Estimates, from a fitted model

RbLa3Se6 is characterized by a room-temperature ML-estimated enthalpy of formation of -1.96 eV/atom.